{"formula": "FeGe4P4", "sg": "P1", "case": "at a temperature of 300 K", "xc": "ML-DFT-r2SCAN", "median mean free path of heat carriers [nm]": 184}
{"formula": "SnAgLi2", "sg": "Fm-3m", "xc": "ML-DFT-r2SCAN", "incompressibility K [GPa]": 51}
{"formula": "V4AgS8", "sg": "Pm", "xc": "ML-r2SCAN+rVV10", "mean sound speed [km s⁻¹]": 2.92}
{"formula": "GaRh4Y3", "sg": "P4/mmm", "xc": "ML-DFT-r2SCAN", "remark": "probably metallic, and in good metals electrons carry most of the heat", "amorphous limit of the lattice thermal conductivity [W/m-K]": 0.722}
{"formula": "MoVF2", "sg": "I-42m", "xc": "ML-DFT-r2SCAN", "TMF [K]": 775}
{"formula": "ZnNiZr4", "sg": "P4/mmm", "xc": "ML-DFT-r2SCAN", "stiffness matrix element C11 [GPa]": 179}
{"formula": "Rh3IrCu5Zn9Mg2", "sg": "Pm", "xc": "ML-DFT-r2SCAN", "interband ε2 at 1.25 eV": 29.7}
{"formula": "SrTiGeO5", "sg": "C2/c", "case": "at 300 K", "xc": "ML-DFT-r2SCAN", "isochoric heat capacity Cv [MJ/(m³ K)]": 2.46}